## TiRh/ZrO2
ML-DFT (r2SCAN) results
remark: a learned potential made the glass; this method failed a lab check
eWF: 3.93 eV

## film of TiAl(101) on YF3(111)
ML-r²SCAN+rVV10 with HSE06 band edges results
ΦBn: 3.29 eV

## AcAl2 (I41/amd)
ML-DFT (r2SCAN) results
formation energy: -0.44 eV/atom

## K2Zn2PtO4 (P42/m)
ML-DFT (r2SCAN) results
shear modulus μ: 24.5 GPa

## Hg3Ge3Mo2O12 (Ia-3d)
ML-hybrid DFT (HSE06) results
predicted band gap Eg: 1.02 eV

## Zn3Sn2P4Te (Pmma), temperature: 300
ML-r²SCAN+rVV10 results
isotopically pure average lattice thermal conductivity at 300 K (r2SCAN, BTE): 16.6 W/m-K

## K2LiCdF6 (Fm-3m)
ML-DFT (r2SCAN) results
formation energy: -2.61 eV/atom

## Na2GeO3 (P31)
ML-DFT (r2SCAN) results
bulk modulus B0: 59 GPa

## Pt3Si (Pm-3m)
ML-r²SCAN, quasi-harmonic to first order results
r2SCAN-calculated average linear thermal expansivity at T = 300 K: 11.3 ×10⁻⁶ K⁻¹

## Cs2Ni3F8 (C2/m)
ML-r²SCAN+U results
predicted band gap Eg: 4.72 eV

## columbite MgNb2O6(100)/tetragonal CuGaS2(101) stack
ML-r²SCAN+rVV10 with HSE06 band edges results
valence-band offset (MgNb2O6 minus CuGaS2): -2.53 eV

## two-layer PdS2 slab
ML-r²SCAN+rVV10 results
remark: this method failed a lab check
reversible work of separation per unit interface area: 0.400 J/m2

## K4Se3(110) surface (Pnnm), from the bulk band edges
ML-r²SCAN+rVV10 results
E_vac − E_VBM: 3.40 eV

## Ba2Ca2SbAsO (I4mm)
ML-hybrid DFT (HSE06) results
ion-clamped dielectric constant: 7.35

## interface between In0.7B0.3O1.09N0.27 and Si
ML-r²SCAN with hybrid band edges results
remark: a learned potential made the glass; this method failed a lab check
conduction-band offset (In0.7B0.3O1.09N0.27 minus Si): -0.78 eV

## YAgZnIn (F-43m)
ML-DFT (r2SCAN) results
shear modulus μ: 30.8 GPa

## SnIr2O6(11-20) surface (R3)
ML-RPBE results
*OOH adsorption energy ΔE from RPBE: 3.35 eV

## VS2–1L-MoS2 interface
ML-r²SCAN+rVV10 results
unrelaxed work of adhesion: 0.33 J/m2

## ordered Cs0.5Na0.5ClO4 (P21/m)
ML-r²SCANh results
ion-clamped dielectric constant: 2.14

## Lu2SnO5 (P21/c)
ML-DFT (r2SCAN) results
mean linear CTE at 300 K: 6.2 ×10⁻⁶ K⁻¹

## a-GeSiSe (atomic ratio Ge:Si:Se = 10:6:84)
ML-r²SCAN+rVV10 results
remark: a learned potential made the glass
E_form: -0.09 eV/atom

## amorphous As90Sr10 oxynitride with 37% N
ML-DFT (r2SCAN) results
remark: a learned potential made the glass
predicted bandgap with tail states: 2.40 eV

## ordered Ta0.2Nb0.8Rh (P4/mmm)
ML-DFT (r2SCAN) results
ωp: 6.97 eV

## amorphous Ge29Si11Te60
an ML model of a learned potential results
dens.: 4.97 g/cm^3

## Ta2Ni contact to Ge(001)
ML-DFT (r2SCAN) results
interfacial energy: 0.69 J/m2

## cubic NbC(100)/hexagonal AlN(10-10) stack
ML-r²SCAN+rVV10 with HSE06 band edges results
remark: this method failed a lab check
ΦBn: 2.88 eV

## Ia-3 Pr2O3(110) on R-3m RbLuS2(10-14)
ML-r²SCAN+rVV10 results
remark: this method failed a lab check
work of separation (WoS): 1.10 J/m2

## interface between AlGaO3 and Si3Ge
ML-r²SCAN with hybrid band edges results
remark: a learned potential made the glass; this method failed a lab check
conduction-band offset (AlGaO3 minus Si3Ge): 0.49 eV

## monolayer ZrS3 on Cd(10-10)
ML-r²SCAN+rVV10 with HSE06 band edges results
remark: this method failed a lab check
ΦBn: 0.05 eV

## GaSbSeS2 (Cmc21)
ML-hybrid DFT (HSE06) results
formation energy: -0.50 eV/atom

## Cs4Fe4Se6O19 (C2/c)
ML-r²SCAN+U results
formation energy: -1.44 eV/atom

## film of Pb(001) on HfSiO4(101)
ML-r²SCAN+rVV10 results
remark: this method failed a lab check
interfacial cleavage energy: 0.63 J/m2